Surrogate-model predictions

Within estimated r²SCAN+rVV10, trigonal tantalum hemicarbide (0001) with a bcc vanadium (110) overlayer is found to have a work of interfacial separation of 5.6 J/m^2.

tetragonal InGaP<sub>2</sub> (100) [zincblende (110)] with a cubic V<sub>3</sub>Sb (110) overlayer was studied in estimated r²SCAN+rVV10 (remark: this method failed a lab check: work of separation), where its work of interfacial separation equals 4.1 J/m^2.